In place of calculations or measurements, all entries below give a machine-learned model's estimate of what the named method would yield. Some random noise has been added.

Entry for C at a site normally held by S and Zr at a site normally held by W in adjacent positions in the WS2 (P63/mmc) lattice: surrogate HSE06 pair binding strength (energy by which the neutral pair lies below its separate neutral constituents) = about 0.3 eV.
The entry for one Nb atom in an interstitial position located at the Si(110)/YAu (relaxed from COD 1510318) boundary (remark: an idealized interface) records the surrogate r2SCAN interfacial dopant segregation energy as -2.0 eV.
If you need the segregation energy per dopant atom for substitutional Sn at the plane of contact between ScGe and Si(110) (remark: an idealized interface), surrogate r2SCAN gives about -0.51 eV.
According to surrogate HSE06, the pair binding energy for the 1NN complex of a single S atom replacing O with the Al interstitial in ZrSiO4 (I41/amd) (remark: all defects neutral) equals -0.2 eV.
We report the surrogate r2SCAN relaxed film-substrate work of separation for the In(101)/MgB2(10-11) (aluminium diboride structure) stack with a sheet density of 1.3e15 Cl atoms per cm² between the layers (remark: not checked against measurements) as 1.0 J/m².
Within surrogate r2SCAN, the work of separation after relaxation for the Bi(0001)/fluorite-type CoSi2(110) boundary decorated with C at 0.43 monolayer coverage (remark: not checked against measurements) comes to 0.48 J/m².
Within surrogate r2SCAN, the dopant segregation energy (best interface site relative to the semiconductor interior, negative if the interface is preferred) for the S interstitial placed at the Hf5Ge3-on-Si(110) interface (remark: an idealized interface) comes to -1.80 eV.
For S at a site normally held by Si sitting between the V3Ge (relaxed from COD 1538974) film and the Si(110) surface (remark: an idealized interface), the surrogate r2SCAN energy of segregation (dopant at the optimal interface site minus dopant in the semiconductor) is about -2.52 eV.
Surrogate r2SCAN predicts the work of separation for a film of Li(110) on ZnO(10-10) (wurtzite structure) with Mn at 12.9 atoms per nm² at the interface (remark: not checked against measurements) to be about 1.1 J/m².
Using surrogate HSE06, we find that the pairwise binding energy for the nearest-neighbour pair of the Na_Ga substitutional defect and the Ga vacancy in GaSb (F-43m) (remark: all defects neutral) is about 1.16 eV.
Question: For NiSi on Ge(001) with interstitial Ta at the interface (remark: an idealized interface), what is the interface segregation energy (referenced to the dopant inside the semiconductor, negative if the best interface site attracts it) in surrogate r2SCAN? Answer: -2.8 eV.
In surrogate r2SCAN, the interfacial work of separation (both surfaces relaxed, impurity retained by the one that binds it more strongly) associated with TiN(001) on rock salt-type TaN(110) with C at 0.29 monolayer coverage between them (remark: not checked against measurements) is 1.26 J/m2.
